Estimates, from a fitted model

Columns: ML-estimated atomic volume [Å³]; ML-estimated elastic modulus [GPa]; ML-estimated linear coefficient of thermal expansion [10⁻⁶/K]; ML-estimated enthalpy of formation [eV/atom]; ML-estimated bulk modulus K [GPa]
BaMnP2 is 24 85 13.1 -0.89 56
GaSb2Y [Cmme] is 26 84 13.3 -0.71 67
BiTlPd is 23 51 18.9 -0.24 68
KTmSCl2O3 is 21 28.8 22.4 -2.33 22.7
Ag2O5S2 is 14.7 28.3 22.3 -0.94 29.1
HfSe4TlY [Imma] is 28 50 11.4 -1.50 39.7
NaZn2Ag2H5S14C4 is 19.0 22.1 20.9 -0.28 18.9
PrAsO3.96S0.04 is 13.2 141 8.3 -2.67 133
Cl2OsSe5Sr3 is 26 46.1 15.9 -1.54 39.0
Na2CdN4O12 is 12.8 29.9 29.3 -0.78 25.7
Cs2Cu2F8Sr is 16.9 52 20.1 -2.79 37.6
As4Pd4Ta5 is 15.9 163 10.3 -0.48 182
Ag3KSm2Te5 is 30 45.0 17.3 -0.99 36.1
PH9C6IBrO is 13.6 9.6 30.0 -0.16 8.4
Nb0.99V1.01CS is 12.6 272 8.8 -0.88 199
GaH38C2N6O5 is 7.9 17.4 29.0 -0.51 12.4
Ba1.6Sr0.4HfF8 [Pnma] is 14.8 67 18.1 -4.18 56
AgBr11PdZr2 is 31 18.9 24.1 -1.24 13.1
Eu2FFeO4 is 12.9 148 10.6 -3.05 129
GeNNaO [Pca2_1] is 13.2 119 10.6 -1.25 83
RbMnH4Br3O2 is 18.7 21.1 28.1 -1.29 16.8
CaFeSi [Pna21] is 19.2 105 14.2 -0.41 68
K2PdS2 is 24 48.7 25.2 -1.07 39.5
As3Rb5S12Zr is 29 21.9 30.1 -0.98 16.4